AuPd2 (P-3m1), (0001)-oriented surface; ML-r²SCAN+D3; work function 5.30 eV
amorphous Si24Se76; ML-r²SCAN+D3 (remark: a learned potential made the glass); estimated gap without tail states 2.08 eV